Estimated by a model fitted to DFT

ML-r2SCAN+rVV10 predicts that R-3c LaAlO3(10-14) on F-43m AlP(110) has an interfacial work of separation of 2.45 J/m2. ML-r2SCAN+rVV10 gives a tetragonal TiAl3(101)/trigonal MgCl2(0001) stack (remark: this method failed a lab check: work of separation) an interfacial work of separation of 0.26 J/m2. ML-r2SCAN+rVV10 predicts that Fm-3m K2Te(110) on Fm-3m CaS(100) has an interfacial work of separation of 0.39 J/m2. ML-r2SCAN+rVV10 gives a fcc Cu(100)/trigonal Ti3O(0001) stack an interfacial work of separation of 4.27 J/m2. ML-r2SCAN+rVV10 gives a hexagonal MoP(10-11)/B32 LiGa(111) stack an interfacial work of separation of 1.98 J/m2. ML-r2SCAN+rVV10 predicts that a tetragonal TiAl3(001)/chalcopyrite CuInTe2(110) stack (remark: this method failed a lab check: work of separation) has an interfacial work of separation of 1.66 J/m2. ML-r2SCAN+rVV10 predicts that a trigonal Ti2O(01-11)/hexagonal ZrB2(11-20) stack has an interfacial work of separation of 3.64 J/m2. ML-r2SCAN+rVV10 predicts that I41/a BaWO4(001) on P42/nmc ZrO2(001) has an interfacial work of separation of 1.39 J/m2. ML-r2SCAN+rVV10 gives a cubic FeNi3(100)/tetragonal SrO2(001) stack (remark: this method failed a lab check: work of separation) an interfacial work of separation of 4.04 J/m2. ML-r2SCAN+rVV10 predicts that a trigonal SiTe2(0001)/orthorhombic HfSi(001) stack has an interfacial work of separation of 1.84 J/m2. ML-r2SCAN+rVV10 gives a face-centered cubic Pd(100)/cubic LaRu2(111) stack an interfacial work of separation of 3.58 J/m2. ML-r2SCAN+rVV10 predicts that a monoclinic Nb6C5(021)/hexagonal MnSb(10-11) stack has an interfacial work of separation of 2.58 J/m2.